formula, functional, remark, effective work function [eV]
HfSiO₄ covered by Ir₃Pd, ML-r²SCAN, a learned potential made the glass; this method failed a lab check, 5.04
ZrO₂ covered by crystalline Zr₃MoC₄, ML-r²SCAN, a learned potential made the glass; this method failed a lab check, 4.04